A fitted model's guesses for known or invented materials (not first-principles results):

formula	symmetry	system	method	ionization potential [eV]
RbTlGaAlS₄	P1̄	(001) facet	ML-r2SCAN+rVV10	5.41
Mg₂MnPuO₆	R3	(011̄2) facet	ML-r2SCAN	5.10
In2Te2S	Cc	(010) surface	ML-r2SCAN+rVV10	5.64
Ga₂AlRhO₆	R3̄	(011̄5) facet	ML-r2SCAN	5.86